Estimates from a network trained on simulations for materials that may not exist (not simulated directly):

amorphous La61Lu17Ge14Ga8 oxide | ML-r²SCAN+rVV10 (remark: a learned potential made the glass) | ΔE_f: -3.33 eV per atom
amorphous Hf22.7La13.9O57.7N5.7 | ML-r²SCAN+rVV10 (remark: a learned potential made the glass) | ΔE_f: -3.57 eV per atom
amorphous ITZO (Zn:In:Sn = 47:31:22) | ML-r²SCAN+rVV10 (remark: a learned potential made the glass) | ΔE_f: -1.68 eV per atom
amorphous Bi80Ti20 oxide | ML-r²SCAN+rVV10 (remark: a learned potential made the glass) | ΔE_f: -1.77 eV per atom
amorphous Si88B7Al5 oxynitride with 40% N | ML-r²SCAN+rVV10 (remark: a learned potential made the glass) | ΔE_f: -2.08 eV per atom
amorphous S-Te-Mg-In (26 at.% Te, 21 at.% Mg and 17 at.% In, balance S) | ML-r²SCAN+rVV10 (remark: a learned potential made the glass) | ΔE_f: -0.73 eV per atom
amorphous SiC0.163 (ρ = 2.525 g/cm³) | ML-r²SCAN+rVV10 (remark: a learned potential made the glass) | ΔE_f: 0.27 eV per atom
amorphous indium gallium tin zinc oxide (In0.32Ga0.27Sn0.22Zn0.19O1.515) | ML-r²SCAN+rVV10 (remark: a learned potential made the glass) | ΔE_f: -1.80 eV per atom